Per our discussion, Rh0.603Br0.067Se2 has an ML-estimated refraction index of 4.22.
Per our discussion, Ba0.95Co0.05Ag2O2 has an ML-estimated refraction index of 2.33.